Estimates from a network trained on simulations for possibly hypothetical materials (not first-principles results)

ML-DFT-r2SCAN run on fcc titanium, Ir at infinite dilution finished: impurity solution energy relative to its pure element = -2.0 eV
ML-DFT-r2SCAN run on rhodium (Rh) (#141), Ni at infinite dilution finished: impurity solution energy relative to its pure element = 0.2 eV